In0.375Al0.625N/Al0.0625Ga0.9375N on In0.3125Al0.6875N(10−10) was studied in ML-HSE06 + spin-orbit coupling (remark: this method failed a lab check), where its hole barrier from the first layer into the second equals 0.0 eV.
the Cd0.0625Mg0.9375Se0.5Te0.5/Al0.25Ga0.75As0.125Sb0.875 heterojunction on a (001) In0.75Al0.25As substrate was studied in ML-HSE06 + spin-orbit coupling (remark: this method failed a lab check), where its hole barrier from the first layer into the second equals -1.6 eV.
Within ML-HSE06 + spin-orbit coupling, In0.5Ga0.5As/In0.9375Ga0.0625P on ZnTe(001) (remark: this method failed a lab check) is found to have a hole barrier from the first layer into the second of 0.4 eV.
Within ML-HSE06 + spin-orbit coupling, the InxAl1−xAs (x = 0.4375)/InAs1−xSbx (x = 0.125) heterojunction on a (110) GaSb substrate (remark: this method failed a lab check) is found to have a hole barrier from the first layer into the second of -0.3 eV.
the In0.4375Ga0.5625As0.0625P0.9375/AlxGa1−xAs (x = 0.8125) heterojunction on a (001) GaAs substrate was studied in ML-HSE06 + spin-orbit coupling (remark: this method failed a lab check), where its hole barrier from the first layer into the second equals 0.0 eV.
Within ML-HSE06 + spin-orbit coupling, the Si1−xGex (x = 0.8125)/Si1−xGex (x = 0.5) heterojunction on a (001) Ge substrate (remark: this method failed a lab check) is found to have a hole barrier from the first layer into the second of 0.2 eV.
the In0.1875Al0.625Ga0.1875P/ZnS0.0625Se0.375Te0.5625 heterojunction on a (001) GaAs0.875Sb0.125 substrate was studied in ML-HSE06 + spin-orbit coupling (remark: this method failed a lab check), where its hole barrier from the first layer into the second equals -0.5 eV.
Within ML-HSE06 + spin-orbit coupling, the GaAs1−xSbx (x = 0.3125)/GaAs1−xSbx (x = 0.125) heterojunction on a (001) GaAs substrate (remark: this method failed a lab check) is found to have a hole barrier from the first layer into the second of 0.3 eV.
the AlxGa1−xN (x = 0.5)/InxGa1−xN (x = 0.0625) heterojunction on a (0001) GaN substrate was studied in ML-HSE06 + spin-orbit coupling (remark: this method failed a lab check), where its hole barrier from the first layer into the second equals -0.4 eV.
Within ML-HSE06 + spin-orbit coupling, AlP0.0625Sb0.9375/GaAs0.5625P0.4375 on GaAs(001) (remark: this method failed a lab check) is found to have a hole barrier from the first layer into the second of 0.8 eV.
Within ML-HSE06 + spin-orbit coupling, the GaAs1−xPx (x = 0.5)/MgSe1−xTex (x = 0.0625) heterojunction on a (001) AlAs substrate (remark: this method failed a lab check) is found to have a hole barrier from the first layer into the second of 1.3 eV.
Within ML-HSE06 + spin-orbit coupling, the In0.5625Al0.125Ga0.3125P/InxAl1−xP (x = 0.3125) heterojunction on a (001) GaP substrate (remark: this method failed a lab check) is found to have a hole barrier from the first layer into the second of 0.4 eV.
Within ML-HSE06 + spin-orbit coupling, the MgSe/In0.5Al0.5As0.5625P0.4375 heterojunction on a (001) GaSb substrate (remark: this method failed a lab check) is found to have a hole barrier from the first layer into the second of -1.5 eV.
Within ML-HSE06 + spin-orbit coupling, the Si1−xGex (x = 0.59375)/Si1−xGex (x = 0.84375) heterojunction on a (110) GaAs substrate (remark: this method failed a lab check) is found to have a hole barrier from the first layer into the second of -0.2 eV.
Within ML-HSE06 + spin-orbit coupling, the In0.6875Al0.25Ga0.0625P/In0.5Al0.5As0.9375P0.0625 heterojunction on a (110) GaAs0.25P0.75 substrate (remark: this method failed a lab check) is found to have a hole barrier from the first layer into the second of -0.4 eV.
Within ML-HSE06 + spin-orbit coupling, GaAs/GaP on GaAs(001) (remark: this method failed a lab check) is found to have a hole barrier from the first layer into the second of 0.3 eV.
Within ML-HSE06 + spin-orbit coupling, the InxGa1−xAs (x = 0.5625)/GaAs heterojunction on a (001) AlP substrate (remark: this method failed a lab check) is found to have a hole barrier from the first layer into the second of 0.2 eV.
Within ML-HSE06 + spin-orbit coupling, the CdS1−xSex (x = 0.3125)/ZnSe1−xTex (x = 0.1875) heterojunction on a (001) Si0.6875Ge0.3125 substrate (remark: this method failed a lab check) is found to have a hole barrier from the first layer into the second of -0.6 eV.
In0.5Ga0.5As0.125Sb0.875/Al0.5Ga0.5Sb on GaSb(001) was studied in ML-HSE06 + spin-orbit coupling (remark: this method failed a lab check), where its hole barrier from the first layer into the second equals 0.3 eV.
the InxAl1−xP (x = 0.25)/Al0.8125Ga0.1875As0.5P0.5 heterojunction on a (001) GaP substrate was studied in ML-HSE06 + spin-orbit coupling (remark: this method failed a lab check), where its hole barrier from the first layer into the second equals -0.2 eV.
GaP/AlAs on GaAs0.875Sb0.125(001) was studied in ML-HSE06 + spin-orbit coupling (remark: this method failed a lab check), where its hole barrier from the first layer into the second equals 0.3 eV.
Within ML-HSE06 + spin-orbit coupling, the AlxGa1−xAs (x = 0.5625)/AlxGa1−xAs (x = 0.4375) heterojunction on a (001) GaAs substrate (remark: this method failed a lab check) is found to have a hole barrier from the first layer into the second of -0.1 eV.
Within ML-HSE06 + spin-orbit coupling, the CdTe/InAs0.125P0.5625Sb0.3125 heterojunction on a (001) InP substrate (remark: this method failed a lab check) is found to have a hole barrier from the first layer into the second of 0.0 eV.
Within ML-HSE06 + spin-orbit coupling, the MgS/AlAs1−xPx (x = 0.875) heterojunction on a (001) GaAs substrate (remark: this method failed a lab check) is found to have a hole barrier from the first layer into the second of -1.9 eV.